crystal, space group, theory, width of the largest phonon bandgap [1/cm]
Pd2W3Au, No. 129, ML-DFT-r2SCAN, 0
Li2YTa2O7, No. 139, ML-DFT-r2SCAN, 18
AcScO4, Cmmm, ML-DFT-r2SCAN, 118
Cs2RuF6, P-3m1, ML-DFT-r2SCAN, 153